Estimated by a model fitted to DFT

We ran ML-r2SCAN+rVV10 on a rhombohedral LaAlO₃(112̄0)/fluorite CaF₂(110) junction and found that its W_sep is 1.15 J m⁻².